Approximate values: calculated results with some random noise added.

Checked the approximate r²SCAN free energy of segregation to grain boundaries for a solid solution of magnesium in ruthenium at a temperature of 550 K and got about -0.7 eV.
Note that the approximate r²SCAN free energy of segregation to grain boundaries for Si in Pd at 400 K is about -1.21 eV.
Applied to Br in W at 900 K, approximate r²SCAN gives the free energy of segregation to grain boundaries as about -1.8 eV.
For a solid solution of tin in iridium at a temperature of 800 K, we find the approximate r²SCAN free energy of segregation to grain boundaries to be -0.54 eV.
Question: For a solid solution of iodine in palladium at a temperature of 600 K, what is the free energy of segregation to grain boundaries in approximate r²SCAN? Answer: -1.0 eV.
The approximate r²SCAN data give the free energy of segregation to grain boundaries for Ni in Pt at 400 K as -0.1 eV.
Turning to a solid solution of oxygen in palladium at a temperature of 750 K, the approximate r²SCAN free energy of segregation to grain boundaries amounts to -0.79 eV.
The approximate r²SCAN result for the free energy of segregation to grain boundaries of a solid solution of selenium in tungsten at a temperature of 800 K is about -1.43 eV.
With the approximate r²SCAN functional, the free energy of segregation to grain boundaries for a solid solution of zinc in silver at a temperature of 550 K works out to about -0.30 eV.
The approximate r²SCAN data give the free energy of segregation to grain boundaries for I in Co at 750 K as about -1.26 eV.
Approximate r²SCAN predicts the free energy of segregation to grain boundaries for a solid solution of copper in ruthenium at a temperature of 700 K to be -0.49 eV.
